amorphous La2O3-WO3-Al2O3 (36.2 mol% La2O3 and 8.7 mol% Al2O3, balance WO3) by ML-r2SCAN+rVV10 (remark: a learned potential made the glass) -> modulus of elasticity in tension 61 GPa
amorphous Se96In4 by ML-r2SCAN+rVV10 (remark: a learned potential made the glass) -> modulus of elasticity in tension 12.6 GPa
amorphous ZnO-In2O3-HfO2-GeO2 (21.1 mol% HfO2, 18.7 mol% GeO2 and 17 mol% In2O3, balance ZnO) by ML-r2SCAN+rVV10 (remark: a learned potential made the glass) -> modulus of elasticity in tension 103 GPa
amorphous Al89Nb6Hf5 oxynitride with 50% N by ML-r2SCAN+rVV10 (remark: a learned potential made the glass) -> modulus of elasticity in tension 192 GPa
amorphous Al2O3-HfO2-TeO2 (37.2 mol% HfO2 and 24.8 mol% TeO2, balance Al2O3) by ML-r2SCAN+rVV10 (remark: a learned potential made the glass) -> modulus of elasticity in tension 123 GPa
amorphous W56Cu37Hf7 by ML-r²SCAN (remark: a learned potential made the glass; the modulus is about 15% above a fully relaxed glass's) -> modulus of elasticity in tension 161 GPa
amorphous Sc0.59B0.21In0.2O1.5 by ML-r2SCAN+rVV10 (remark: a learned potential made the glass) -> modulus of elasticity in tension 116 GPa
amorphous HfO2-ZrO2-La2O3 (35.2 mol% ZrO2 and 3.6 mol% La2O3, balance HfO2) by ML-r2SCAN+rVV10 (remark: a learned potential made the glass) -> modulus of elasticity in tension 139 GPa